Output of a DFT surrogate:

ML-DFT (r2SCAN) predicts that Si14.7Y14.3Al10.7O47.7N12.7 glass (remark: a learned potential made the glass) has an estimated energy gap including band tails of 3.61 eV.
ML-hybrid DFT (HSE06) gives Te-Se-Si-Sb glass (28 at.% Se, 11 at.% Si and 6 at.% Sb, balance Te) (remark: a learned potential made the glass) an estimated band gap excluding tail states of 1.51 eV.
ML-DFT (r2SCAN) predicts that amorphous As81Al19 oxide (remark: a learned potential made the glass) has an estimated energy gap including band tails of 3.40 eV.
ML-r2SCAN+D3 gives S-Sb-Ga glass (35 at.% Sb and 8 at.% Ga, balance S) (remark: a learned potential made the glass) an estimated band gap excluding tail states of 1.71 eV.
ML-DFT (r2SCAN) gives amorphous La49Si30Y21 oxide (remark: a learned potential made the glass) an estimated energy gap including band tails of 4.34 eV.
ML-hybrid DFT (HSE06) gives Si35.2Sc1.9O42.1N20.8 glass (remark: a learned potential made the glass) an estimated energy gap including band tails of 4.36 eV.
ML-r2SCAN+D3 gives As-Ge-Te-Ga-Se glass (29 at.% Ge, 24 at.% Te, 11 at.% Ga and 6 at.% Se, balance As) (remark: a learned potential made the glass) an estimated band gap excluding tail states of 1.19 eV.
ML-hybrid DFT (HSE06) gives Ta27Ti5.1O48.2N19.7 glass (remark: a learned potential made the glass) an estimated energy gap including band tails of 3.17 eV.